Machine-learning estimates, not calculations

ML-DFT-HSE06 run on monoclinic hafnium(IV) oxide, Niᵢ–In_Hf center finished: binding energy (positive if they attract) (Fermi level at the host's own trapped hole's level) = 0.42 eV